A fitted model's guesses for known or invented materials (not simulated directly).

According to ML-DFT-r2SCAN, Sn6Ir3Mg (space group P2_1/m, No. 11) has a bulk modulus B_0 of 99 GPa. At the ML-r2SCAN+rVV10 with HSE06 band edges level, SnO2(110) (rutile structure) covered by W(110) shows a Φ_Bn of -0.35 eV.